Estimated by a model fitted to DFT

crystal; method; remark; work of interfacial separation [J m⁻²]
HfGeO₄(112) on a RbLuSe₂(0001) substrate; estimated r²SCAN+rVV10; -; 0.55
ZrSiSe(001) on a HfSi₂(001) substrate; estimated r²SCAN+rVV10; -; 0.85
Fm-3m Ir2P(110) on Fddd Ag2SO4(011); estimated r²SCAN+rVV10; this method failed a lab check: work of separation; 1.54
tetragonal YSi₂(001) on a CaF₂(110) substrate; estimated r²SCAN+rVV10; this method failed a lab check: work of separation; 0.44